Neither calculated nor measured, every value below is a machine-learned model's estimate of what the named method would find. Some random noise has been added.

The ML-predicted HSE06 value of the pair dissociation energy (energy needed to split the neutral pair into isolated neutral defects) for Ca occupying one In site paired with a vacant P site at nearest-neighbour distance in zinc-blende InP is 2.6 eV.
The ML-predicted HSE06 data give the pair stabilization energy (energy saved by combining two neutral defects into a neutral complex) for Ge substituting for W and a single Hf adatom on neighbouring sites in monolayer WSe2 as 3.0 eV.
Our ML-predicted HSE06 estimate of the pair binding energy for the Sb_N substitutional defect in the first coordination shell of Cd substituting for Al in wurtzite AlN (remark: all defects neutral) is 1.8 eV.
The ML-predicted HSE06 result for the association energy (energy released on pairing, with all species neutral) of the Be_Te substitutional defect and B substituting for Te on neighbouring sites in monolayer MoTe2 is 0.64 eV.
For substitutional Si on the O site as a nearest neighbour of the O monovacancy in BeO, the ML-predicted HSE06 neutral binding energy (referenced to the two isolated neutral defects, positive if pairing is favoured) is about 2.4 eV.
The predicted pair stabilization energy (energy saved by combining two neutral defects into a neutral complex) for Mg on the Zr sublattice and an extra Ag atom between lattice sites on neighbouring sites in HfZrO4, using ML-predicted HSE06, is 5.4 eV.
For a pair of adjacent defects in In0.5Ga0.5As, with In and Ga in alternate (001) planes (the real alloy is mostly random) comprising Ti occupying one Ga site and interstitial Zr, the binding energy (neutral pair relative to its separate neutral parts, positive if bound) expected from ML-predicted HSE06 is 0.8 eV.
The pair binding energy (energy of the isolated neutral defects minus that of the neutral pair) for Te occupying one O site with a single vanadium interstitial as its nearest neighbour in CeO2, according to ML-predicted HSE06, is about -0.34 eV.
